1. amorphous C0.76F0.24 (density 2.789 g/cm³): ML-r²SCAN+rVV10 (remark: a learned potential made the glass) Young's modulus 439 GPa
2. amorphous Nb0.05Ge0.56Sb0.19S0.2: ML-r²SCAN+rVV10 (remark: a learned potential made the glass) Young's modulus 54 GPa
3. amorphous zirconium hafnium oxynitride (Hf/(Zr+Hf) = 0.08, N/(N+O) = 0.09): ML-r²SCAN+rVV10 (remark: a learned potential made the glass) Young's modulus 144 GPa
4. amorphous Ge0.51Te0.49: ML-r²SCAN+rVV10 (remark: a learned potential made the glass) Young's modulus 31 GPa